# Estimates from a network trained on simulations for real and hypothetical materials (not calculations)

Formula  Symmetry  Method  Elastic anisotropy index Aᵁ
Cr2TiV3  Cmc21, #36  ML-r2SCAN  0.55
Au2MnZn2  C2/m, #12  ML-r2SCAN  3.3
AgHf3In2Ni3Ta3  P3m1, #156  ML-r2SCAN  0.129
CuF4K  I4/mcm, #140  ML-r2SCAN  0.79
Cs3Ge2Rh12Sb6Tm4  P21/m, #11  ML-r2SCAN  1.32
Ag2BiTiS4  Pmn21  ML-r2SCAN  1.54
Ag3BiS3  R-3  ML-r2SCAN+rVV10  0.79
Cr6PSn  Pm-3, #200  ML-r2SCAN  0.067